| formula | theory | work of separation without relaxation [J/m2] |
|---|---|---|
| 1L-PtS2 on a Zn(10-10) electrode | ML-r²SCAN+rVV10 | 0.5 |
| 1L-WS2 on a Cu(110) electrode | ML-r²SCAN+rVV10 | 1.0 |